Approximate values: calculated results with some random noise added.

For the (-2/-4) CTL above the VBM for interstitial O next to interstitial O in monoclinic ZrO2 (P21/c), the approximate r2SCAN meta-GGA value is 2.26 eV.
Method: approximate HSE06 hybrid DFT; property: (+1/0) CTL above the VBM; structure: a vacancy–Si defect pair (V$_\text{Al}$–Si$_\text{Al}$) in θ-Al$_2$O$_3$ (C2/m) (remark: the host may rearrange around Si_Al–v_Al(+1); the host may rearrange around Si_Al–v_Al(0)); value: 0.72 eV.
Question: For interfacial Fe occupying Al or Ga lattice sites in the AlN/GaN(0001) heterostructure (2.85×10¹⁴/cm²), what is the energy on the Ga site in the first atomic layer of GaN relative to the main interface site in approximate HSE06 hybrid DFT? Answer: 0.05 eV.
Result for Mo0.25W0.75S2 on HfSeS (remark: this method failed a lab check: barrier for holes), approximate r2SCAN+rVV10 with HSE06 band edges level, E$_v$(bottom layer) - E$_v$(top layer): 0.0 eV.
Within the approximate r2SCAN (VASP, relaxed, spin orbit: False) approximation, the ΔE$_{seg}$ (bulk reference) for interstitial In in the amorphous film of an a-Ti$_{0.33}$(Si,Ge)0.67/Si$_{0.5}$Ge$_{0.5}$ contact (site 1, 4 Ge and 3 Si neighbors, sample 1) takes the value -0.48 eV.
As for migration of the La$_\text{Ga}$–V$_\text{Ga}$ pair in zinc-blende GaP (triply negative) (remark: The r2SCAN search in 216 sites also met a path whose top is at only about 2.2 eV), the E$_{mig}$ for 3D diffusion with approximate r2SCAN meta-GGA comes out at 2.97 eV.
With approximate PBE0, the (-2/-4) CTL above the VBM for a F–F defect pair (F$_\text{O}$–F$_\text{O}$) in hafnon (HfSiO$_4$) (remark: the host may rearrange around F_O–F_O(-2); some electrons of F_O–F_O(-4) may be the host's own) is about 7.34 eV.
Next is C on O's site next to interstitial H in HfZrO4 (Pc, an ordered alloy), where approximate HSE06 hybrid DFT puts the E$_b$ for neutral pair from neutral constituents (energy released on pairing) at about 3.25 eV.
